Within ML-r2SCAN, Ga2C4O11 (P1, no. 1) is found to have a r2SCAN-calculated ε_inf of 2.7.
NaLiGa2Pd2O8 (P-1, no. 2) was studied in ML-r2SCAN, where its modulus of elasticity in shear equals 51 GPa.
Within ML-r2SCAN, SiOS (Cmce, no. 64) is found to have a lattice contribution to the thermal conductivity at 300 K (directional average, single isotope per element, r2SCAN + BTE) of 8 W m-1 K-1.
Within ML-r²SCAN+rVV10, ordered Zn0.2Cd0.8Se (I-4, no. 82) (at T = 300 K) is found to have an isotopically pure κph of 5 W m-1 K-1.
Within ML-HSE06, P on the Se site in InGeSe (R-3m, no. 166) (remark: further charges may be stable) is found to have a trap level Et − Ev (0/1-) of 0.0 eV.
Within ML-r²SCAN+rVV10, the Td-MoTe2–1L-phosphorene interface is found to have an unrelaxed W_sep of 0.3 J/m^2.
Diffusion of interstitial Ra in RaCO3 (radium carbonate) (Pnma, no. 62) (ion charge: 2, path: the easiest) was studied in ML-r²SCAN on a learned potential's paths, where its Em equals 0.4 eV.
Within ML-r²SCAN with hybrid band edges, a 4H-SiC channel with a BaCaO2 dielectric (remark: a learned potential made the glass; this method failed a lab check) is found to have a conduction-edge offset (BaCaO2 relative to 4H-SiC) of -0.6 eV.
the Cu host with In solute at T = 600 K was studied in ML-r2SCAN, where its grain boundary segregation free energy equals -0.6 eV.
the aluminum antimonide/InAs0.75P0.25 heterojunction on a (001) GaSb substrate was studied in ML-HSE06+SOC (remark: this method failed a lab check), where its band offset VBM(AlSb) − VBM(InAs0.75P0.25) equals 0.3 eV.
Within ML-r2SCAN, Na21PdRuS7F13 (Pm-3m, no. 221) is found to have a r2SCAN-calculated ε_inf of 3.2.
Within ML-r2SCAN, amorphous 88.9ZrO2-11.1La2O3 (mol%) (remark: a learned potential made the glass) is found to have a total dielectric constant (electronic + ionic) of 24.
Within ML-r2SCAN, Ba2Al9 (Cmcm, no. 63) is found to have a bulk elastic modulus of 54 GPa.
Within ML-r²SCAN+rVV10, Sn2CuAs3 (P-3m1, no. 164) is found to have a heat of formation of 0.0 eV per atom.
Within ML-r²SCAN with HSE06 band edges, interstitial H in CuInSiS4 (I-4) (in the growth that favours it most) (remark: further charges may be stable) is found to have a defect formation energy at mid-gap of 1.5 eV.
the β-Al0.75Ga1.25O3/β-Al1.5Ga0.5O3 heterojunction on a (010) β-Ga2O3 substrate was studied in an ML model of a dielectric-dependent hybrid+SOC (remark: this method failed a lab check), where its band offset CBM(β-Al1.5Ga0.5O3) − CBM(β-Al0.75Ga1.25O3) equals 0.7 eV.
CrMnSi4 (P4/mmm) was studied in ML-r2SCAN, where its modulus of elasticity in shear equals 151 GPa.
Within ML-RPBE, the (011) surface of BP (boron monophosphide) (Pnma, no. 62) is found to have a RPBE adsorption energy of H of -0.1 eV.
Within ML-r²SCAN with hybrid band edges, a gallium antimonide channel with a Zr0.9La0.1O1.19N0.51 dielectric (remark: a learned potential made the glass; this method failed a lab check) is found to have a conduction-edge offset (Zr0.9La0.1O1.19N0.51 relative to GaSb) of 1.3 eV.
Within ML-r²SCAN+rVV10, silver(111)/CZTS(100) (remark: this method failed a lab check) is found to have a work of separation of 1.1 J/m^2.
KCl (Pbcm) was studied in ML-r²SCAN+rVV10, where its conduction-band effective mass equals 0.4 m0.
Within ML-r2SCAN, Ge3P4 (I-43d) (at 300 K) is found to have an isotopically pure κph of 27 W m-1 K-1.
Within ML-r²SCAN+rVV10, amorphous 54.7SiO2-29.1TiO2-11La2O3-5.2B2O3 (mol%) (remark: a learned potential made the glass) is found to have an energy of formation of -3.2 eV per atom.
Ti vacancy (v_Ti) diffusion in Ti4SnC3 (P6_3/mmc, no. 194) (path: the easiest) was studied in ML-r²SCAN on a learned potential's paths, where its Em equals 3.6 eV.
Within ML-r2SCAN, amorphous Fe64P22Zr9Cu5 (remark: a learned potential made the glass) is found to have a density ρ of 7.0 g cm⁻³.
ThMn4Ga3Co9 (R32, no. 155) was studied in ML-r2SCAN, where its estimated energy band gap equals 0.0 eV.
Within ML-r2SCAN, ScNbTi3C5 (Pmn21) is found to have a heat of formation of -0.8 eV per atom.
Within ML-r2SCAN, MgGaGeN3 (Cc) (remark: without LO-TO splitting) is found to have an ω_max(Γ) of 760 cm-1.
Ti6O9(LaO3)N (P-6) was studied in ML-r2SCAN, where its r2SCAN-calculated ε_inf equals 6.2.
Br on the Te site in CoGeTe (Pbca, no. 61) (optimal growth conditions for forming the defect) was studied in ML-r²SCAN with HSE06 band edges (remark: further charges may be stable), where its defect formation energy at mid-gap equals 1.1 eV.
Within ML-r²SCAN+rVV10, amorphous 57.1ZrO2-20Al2O3-15.7La2O3-7.1Nb2O5 (mol%) (remark: a learned potential made the glass) is found to have an energy of formation of -3.5 eV per atom.
the Sn2Nb2O7(100) surface (P2_1, no. 4) was studied in ML-r²SCAN+rVV10, where its valence band maximum below the vacuum level equals 5.6 eV.